Crystal & Space group & Theory & DOS at the Fermi level (SOC included) [per eV per atom] \\
\hline
Co$_{5}$Ir & Pmmn & ML-r2SCAN & 0.7 \\
ReBe$_{22}$ & Fd$\bar{3}$m & ML-r2SCAN & 0.14 \\
YHf5InSbAu11 & C2/m & ML-r2SCAN & 0.36 \\
Ba$_{6}$Nb$_{15}$Sb$_{2}$SeN$_{13}$ & P2$_{1}$/m & ML-r2SCAN+rVV10 & 0.33 \\